Estimated by a model fitted to DFT

Task: estimate the ML-hybrid DFT (HSE06) result for oxygen-site chlorine next to oxygen-site tellurium (ClO–TeO) in cubic scandium oxide (space group Ia-3, cubic) (remark: shallow levels aren't counted).
Answer: transition level (1+/3+) above E_v 1.79 eV

Q: What does surrogate hybrid DFT (HSE06) give for a vacancy on the gallium sublattice next to the oxygen self-interstitial (V_Ga–O_i) in monoclinic gallium oxide (remark: shallow levels aren't counted)?
A: The donor level (0/1+) above E_v is 1.58 eV.

Task: estimate the ML-predicted hybrid DFT (HSE06) result for Ta on Hf's site next to Ta on Hf's site in HfZrO4 (space group Pc) (an ordered alloy) (remark: shallow levels aren't counted).
Answer: transition level (4−/3−) above E_v 5.35 eV

Task: estimate the estimated hybrid DFT (HSE06) result for germanium-site bismuth next to silicon-site phosphorus (BiGe–PSi) in zinc-blende SiGe (ordered alloy phase) (remark: shallow levels aren't counted).
Answer: double donor level (1+/2+) above E_v 0.61 eV

Q: What does estimated hybrid DFT (HSE06) give for Se on C's site next to interstitial K in C (space group Fd-3m) (remark: shallow levels aren't counted)?
A: The donor level (0/1+) above E_v is 4.74 eV.

Task: estimate the estimated hybrid DFT (HSE06) result for molybdenum-site silver next to molybdenum-site scandium (AgMo–ScMo) in 2H-molybdenum disulfide (remark: shallow levels aren't counted).
Answer: acceptor level (1−/0) above E_v 0.14 eV

Task: estimate the estimated hybrid DFT (HSE06) result for lanthanum-site titanium next to lanthanum-site yttrium (TiLa–YLa) in A-lanthanum oxide (remark: shallow levels aren't counted).
Answer: donor level (0/1+) above E_v 3.91 eV

Task: estimate the estimated hybrid DFT (HSE06) result for yttrium-site copper next to sodium in an interstitial position (Cu_Y–Na_i) in cubic yttrium oxide (remark: shallow levels aren't counted).
Answer: double donor level (1+/2+) above E_v 0.38 eV

Q: What does surrogate hybrid DFT (HSE06) give for hafnium-site nickel next to the hafnium self-interstitial (Ni_Hf–Hf_i) in polar orthorhombic hafnium oxide (space group Pca2_1, orthorhombic) (remark: shallow levels aren't counted)?
A: The triple acceptor level (3−/2−) above E_v is 5.26 eV.

Task: estimate the ML-estimated hybrid DFT (HSE06) result for indium-site iron next to indium-site germanium (FeIn–GeIn) in bixbyite indium oxide (space group Ia-3, cubic) (remark: shallow levels aren't counted).
Answer: donor level (0/1+) above E_v 2.1 eV

Task: estimate the ML-hybrid DFT (HSE06) result for titanium-site calcium next to titanium-site magnesium (CaTi–MgTi) in anatase (titanium dioxide) (remark: shallow levels aren't counted).
Answer: transition level (4−/2−) above E_v 1.64 eV

Task: estimate the estimated hybrid DFT (HSE06) result for copper in an interstitial position next to iron in an interstitial position (Cu_i–Fe_i) in gallium antimonide (GaSb) (remark: shallow levels aren't counted).
Answer: double donor level (1+/2+) above E_v 0.04 eV

Q: What does ML-predicted hybrid DFT (HSE06) give for carbon-site zirconium next to oxygen in an interstitial position (Zr_C–O_i) in 4H-silicon carbide (space group P6_3mc, hexagonal) (remark: shallow levels aren't counted)?
A: The transition level (2−/0) above E_v is 2.56 eV.

Task: estimate the surrogate hybrid DFT (HSE06) result for Cl on O's site next to N on O's site in HfSiO4 (space group I41/amd) (remark: shallow levels aren't counted).
Answer: double donor level (1+/2+) above E_v 1.35 eV

Task: estimate the ML-predicted hybrid DFT (HSE06) result for silicon-site yttrium next to silicon-site zinc (YSi–ZnSi) in low quartz (silica) (remark: shallow levels aren't counted).
Answer: double acceptor level (2−/1−) above E_v 3.19 eV

Task: estimate the ML-estimated hybrid DFT (HSE06) result for gallium-site copper next to gallium-site yttrium (CuGa–YGa) in gallium nitride (GaN) (remark: shallow levels aren't counted).
Answer: acceptor level (1−/0) above E_v 0.71 eV

Q: What does estimated hybrid DFT (HSE06) give for an oxygen-on-gallium antisite next to gallium-site titanium (OGa–TiGa) in IGZO (InGaZnO4) (space group P2/m, monoclinic) (ordered alloy phase) (remark: shallow levels aren't counted)?
A: The triple donor level (2+/3+) above E_v is 0.19 eV.

Q: What does estimated hybrid DFT (HSE06) give for As on Ge's site next to interstitial Cu in diamond-cubic Ge (space group Fd-3m) (remark: shallow levels aren't counted)?
A: The transition level (0/2+) above E_v is 0.55 eV.

Task: estimate the ML-hybrid DFT (HSE06) result for a substitutional beryllium atom next to nickel in an interstitial position (Be_Si–Ni_i) in silicon (Si) (remark: shallow levels aren't counted).
Answer: acceptor level (1−/0) above E_v 0.08 eV

Q: What does estimated hybrid DFT (HSE06) give for tin-site magnesium next to tin-site niobium (MgSn–NbSn) in rutile tin dioxide (remark: shallow levels aren't counted)?
A: The donor level (0/1+) above E_v is 0.51 eV.

Q: What does ML-estimated hybrid DFT (HSE06) give for Ag on B's site next to S on N's site in BN (space group F-43m) (remark: shallow levels aren't counted)?
A: The acceptor level (1−/0) above E_v is 2.04 eV.

Q: What does ML-estimated hybrid DFT (HSE06) give for nitrogen-site arsenic next to aluminum-site scandium (AsN–ScAl) in aluminum nitride (AlN) (remark: shallow levels aren't counted)?
A: The donor level (0/1+) above E_v is 1.46 eV.

Q: What does estimated hybrid DFT (HSE06) give for gallium-site tin next to chromium in an interstitial position (Sn_Ga–Cr_i) in gallium arsenide (GaAs) (remark: shallow levels aren't counted)?
A: The double donor level (1+/2+) above E_v is 0.61 eV.

Task: estimate the ML-hybrid DFT (HSE06) result for zirconium-site barium next to chromium in an interstitial position (Ba_Zr–Cr_i) in monoclinic zirconia (space group P2_1/c, monoclinic) (remark: shallow levels aren't counted).
Answer: acceptor level (1−/0) above E_v 3.21 eV